# Approximate values from a learned model for materials that may not exist (not simulated directly)

ML-r2SCAN+rVV10 predicts that MgSi2Se5 [I-42d] has an electron effective mass of 0.63 m0.

ML-r2SCAN+rVV10 predicts that Na7Ge3Se7 [P-1] has an electron effective mass of 0.95 m0.

ML-r2SCAN+rVV10 predicts that AgHg2BSe4 [I-4] has an electron effective mass of 0.066 m0.

ML-r2SCAN+rVV10 predicts that TlZnGeTe4 [C2] has an electron effective mass of 0.43 m0.